compound; space group; theory; predicted band-gap energy [eV]
N₂H₁₀P₂O₈; P2₁/c; ML-G0W0 with spin-orbit coupling; 9.28
Ba3CaSc2Ta2O12; P21/m; an ML model of an optimally tuned hybrid with spin-orbit coupling; 5.33
Fe8PtO2; C2/m; ML-hybrid DFT (HSE06); 0.00
BaLiP₃O₉; P1̄; ML-hybrid DFT (HSE06); 7.58